## Mo(110) on ZrO2(101) (tetragonal zirconia structure)
ML-r²SCAN+rVV10 with HSE06 band edges results
electron barrier height: 1.53 eV

## triclinic SnCa₄K₂SbAsO₄ [P1̄], carriers: both
ML-HSE06 with spin-orbit coupling where it matters, averaged at 300 K, over all directions results
average effective mass of holes with the HSE06 hybrid functional: 0.61 m₀